Estimates for ideal, clean interfaces

According to surrogate r2SCAN+rVV10, hexagonal CdS(10-10)/YSF(0001) has a work of separation of 0.87 J/m².
At the surrogate r2SCAN+rVV10 level, Rh(110)/Ir(111) shows a work of separation of 4.71 J/m².
At the surrogate r2SCAN+rVV10 level, Sc(0001) on V-ended SrVO3(001) (cubic perovskite structure) (remark: this method has passed no lab check, and failed one on pairs that react) shows a work of separation of 3.62 J/m².
According to surrogate r2SCAN+rVV10, CoSi2(111)/Pd(100) has a work of separation of 4.09 J/m².
At the surrogate r2SCAN+rVV10 level, Ca(111)/InN(0001)A (remark: this method failed a lab check: work of separation) shows a work of separation of 2.34 J/m².
According to surrogate r2SCAN+rVV10, Nb5Se4(110)/Ti5Si4(001) has a work of separation of 2.5 J/m².
According to surrogate r2SCAN+rVV10, Cs(100)/cubic GeTe(100) (remark: this method failed a lab check: work of separation) has a work of separation of 0.56 J/m².
At the surrogate r2SCAN+rVV10 level, Bi3Se4(0001)/Nb3Pt(111) shows a work of separation of 3.54 J/m².